# Surrogate-model predictions for materials that may not exist (not first-principles results)

Calculations on TaRbCa2O6 in P21/m with ML-DFT-r2SCAN yield a cohesion energy of 5.68 eV/atom.